Task: estimate the ML-r²SCAN with hybrid band edges result for amorphous P0.8Mg0.2O2.2 on GaN (remark: a learned potential made the glass; this method failed a lab check).
Answer: electron barrier 4.7 eV

Q: What does ML-r²SCAN with hybrid band edges give for an YTaO<sub>4</sub>/4H-SiC stack (remark: a learned potential made the glass; this method failed a lab check)?
A: The electron barrier is 0.3 eV.

Q: What does ML-r²SCAN with hybrid band edges give for a Hf<sub>x</sub>Ti<sub>1−x</sub>O<sub>2</sub> (x = 0.7)/1L WS<sub>2</sub> stack (remark: a learned potential made the glass; this method failed a lab check)?
A: The electron barrier is 1.1 eV.

Task: estimate the ML-r²SCAN with hybrid band edges result for amorphous SrO on In2AsP (remark: a learned potential made the glass; this method failed a lab check).
Answer: electron barrier 2.0 eV

Q: What does ML-r²SCAN with hybrid band edges give for a Be<sub>0.6</sub>Hf<sub>0.4</sub>O<sub>1.4</sub>/Si stack (remark: a learned potential made the glass; this method failed a lab check)?
A: The electron barrier is 2.0 eV.

Task: estimate the ML-r²SCAN with hybrid band edges result for an In<sub>0.8</sub>Ti<sub>0.2</sub>O<sub>1.6</sub>/Ge stack (remark: a learned potential made the glass; this method failed a lab check).
Answer: electron barrier -0.2 eV

Q: What does ML-r²SCAN with hybrid band edges give for amorphous AlErO3 on 4H-SiC (remark: a learned potential made the glass; this method failed a lab check; 4f levels left out)?
A: The electron barrier is 0.7 eV.

Q: What does ML-r²SCAN with hybrid band edges give for amorphous Al0.6Nd0.4O1.09P0.27 on GaN (remark: a learned potential made the glass; this method failed a lab check; 4f levels left out)?
A: The electron barrier is 1.8 eV.

Task: estimate the ML-r²SCAN with hybrid band edges result for an Y<sub>0.9</sub>Si<sub>0.1</sub>O<sub>1.55</sub>/Ge<sub>7</sub>Sn stack (remark: a learned potential made the glass; this method failed a lab check).
Answer: electron barrier 3.1 eV

Task: estimate the ML-r²SCAN with hybrid band edges result for a Ta<sub>0.6</sub>Y<sub>0.4</sub>O<sub>2.1</sub>/4H-SiC stack (remark: a learned potential made the glass; this method failed a lab check).
Answer: electron barrier 0.3 eV

Task: estimate the ML-r²SCAN with hybrid band edges result for a Ti<sub>x</sub>Ge<sub>1−x</sub>O<sub>2</sub> (x = 0.6)/1L MoSe<sub>2</sub> stack (remark: a learned potential made the glass; this method failed a lab check).
Answer: electron barrier 0.4 eV

Task: estimate the ML-r²SCAN with hybrid band edges result for a B<sub>0.6</sub>Ti<sub>0.4</sub>O<sub>1.7</sub>/GaAs stack (remark: a learned potential made the glass; this method failed a lab check).
Answer: electron barrier 1.3 eV

Q: What does ML-r²SCAN with hybrid band edges give for a Si<sub>0.6</sub>Zn<sub>0.4</sub>O<sub>1.6</sub>/1L WS<sub>2</sub> stack (remark: a learned potential made the glass; this method failed a lab check)?
A: The electron barrier is 1.5 eV.

Task: estimate the ML-r²SCAN with hybrid band edges result for a Ca<sub>2</sub>Nb<sub>2</sub>O<sub>7</sub>/4H-SiC stack (remark: a learned potential made the glass; this method failed a lab check).
Answer: electron barrier -0.3 eV

Q: What does ML-r²SCAN with hybrid band edges give for a Mg<sub>0.6</sub>Hf<sub>0.4</sub>O<sub>1.4</sub>/4H-SiC stack (remark: a learned potential made the glass; this method failed a lab check)?
A: The electron barrier is 0.5 eV.

Q: What does ML-r²SCAN with hybrid band edges give for a B<sub>0.8</sub>Hf<sub>0.2</sub>O<sub>1.37</sub>N<sub>0.15</sub>/Ge stack (remark: a learned potential made the glass; this method failed a lab check)?
A: The electron barrier is 3.9 eV.

Task: estimate the ML-r²SCAN with hybrid band edges result for an Al<sub>0.6</sub>Ta<sub>0.4</sub>Se<sub>1.38</sub>N<sub>0.35</sub>/GaN stack (remark: a learned potential made the glass; this method failed a lab check).
Answer: electron barrier 1.1 eV

Task: estimate the ML-r²SCAN with hybrid band edges result for amorphous Nb0.8Sn0.2O1.6N0.4 on GaN (remark: a learned potential made the glass; this method failed a lab check).
Answer: electron barrier 0.2 eV

Task: estimate the ML-r²SCAN with hybrid band edges result for amorphous Sn1O0.73N0.18 on monolayer WS2 (remark: a learned potential made the glass; this method failed a lab check).
Answer: electron barrier 0.4 eV

Task: estimate the ML-r²SCAN with hybrid band edges result for a Hf<sub>0.7</sub>Zn<sub>0.3</sub>O<sub>1.7</sub>/GaN stack (remark: a learned potential made the glass; this method failed a lab check).
Answer: electron barrier 1.5 eV

Q: What does ML-r²SCAN with hybrid band edges give for a Ga<sub>0.6</sub>Pr<sub>0.4</sub>O<sub>1.5</sub>/GaN stack (remark: a learned potential made the glass; this method failed a lab check; 4f levels left out)?
A: The electron barrier is 1.0 eV.

Q: What does ML-r²SCAN with hybrid band edges give for amorphous Ge0.7Al0.3O1.85 on GaN (remark: a learned potential made the glass; this method failed a lab check)?
A: The electron barrier is 1.5 eV.

Q: What does ML-r²SCAN with hybrid band edges give for amorphous Si2Tm2O7 on InP (remark: a learned potential made the glass; this method failed a lab check; 4f levels left out)?
A: The electron barrier is 3.3 eV.

Q: What does ML-r²SCAN with hybrid band edges give for a Ga<sub>0.9</sub>Dy<sub>0.1</sub>O<sub>1.5</sub>/Si stack (remark: a learned potential made the glass; this method failed a lab check; 4f levels left out)?
A: The electron barrier is -0.3 eV.

Q: What does ML-r²SCAN with hybrid band edges give for an Al<sub>0.8</sub>Sn<sub>0.2</sub>O<sub>1.6</sub>/Si stack (remark: a learned potential made the glass; this method failed a lab check)?
A: The electron barrier is 0.3 eV.

Task: estimate the ML-r²SCAN with hybrid band edges result for a Sr<sub>0.8</sub>Si<sub>0.2</sub>O<sub>1.2</sub>/In<sub>2</sub>AsP stack (remark: a learned potential made the glass; this method failed a lab check).
Answer: electron barrier 2.6 eV

Task: estimate the ML-r²SCAN with hybrid band edges result for amorphous Hf0.9Si0.1O2 on 4H-SiC (remark: a learned potential made the glass; this method failed a lab check).
Answer: electron barrier 1.1 eV

Task: estimate the ML-r²SCAN with hybrid band edges result for a La<sub>0.9</sub>In<sub>0.1</sub>O<sub>1.5</sub>/SiGe stack (remark: a learned potential made the glass; this method failed a lab check).
Answer: electron barrier 1.9 eV

Q: What does ML-r²SCAN with hybrid band edges give for a Sc<sub>0.8</sub>Ti<sub>0.2</sub>O<sub>1.6</sub>/1L MoS<sub>2</sub> stack (remark: a learned potential made the glass; this method failed a lab check)?
A: The electron barrier is 2.2 eV.

Q: What does ML-r²SCAN with hybrid band edges give for amorphous Mg2P2O7 on 4H-SiC (remark: a learned potential made the glass; this method failed a lab check)?
A: The electron barrier is 3.1 eV.

Q: What does ML-r²SCAN with hybrid band edges give for a Zr<sub>2</sub>Ho<sub>2</sub>O<sub>7</sub>/GaN stack (remark: a learned potential made the glass; this method failed a lab check; 4f levels left out)?
A: The electron barrier is 1.5 eV.

Task: estimate the ML-r²SCAN with hybrid band edges result for amorphous Sc0.5Ta0.5O1.45N0.36 on GaN (remark: a learned potential made the glass; this method failed a lab check).
Answer: electron barrier 1.0 eV